ML estimates for known or invented materials (not first-principles results):

According to ML-r2SCAN shifted to the HSE06 gap, SrNbF₇ in P2₁/m, No. 11 has a birefringence at long wavelengths of 0.0238.